Estimated by a model fitted to DFT

* ZrHfO4 in Pc, complex formed by a Zr monovacancy and substitutional N on the O site, long-range-ordered alloy: ML-estimated HSE06 association energy for Fermi level in the middle of the gap (positive means attraction) 0.22 eV
* bixbyite In2O3, complex formed by substitutional Ti on the In site and substitutional P on the In site: ML-estimated HSE06 association energy for Fermi level in the middle of the gap (positive means attraction) -0.13 eV
* InGaZnO4 in P2/m, Al on Ga's site next to Si on O's site, an ordered alloy: ML-estimated HSE06 association energy for Fermi level at the valence band maximum (positive means attraction) 0.46 eV
* B1 MgO, complex formed by a F interstitial defect and substitutional Li on the Mg site: ML-estimated HSE06 association energy for Fermi level at the conduction band minimum (positive means attraction) -0.2 eV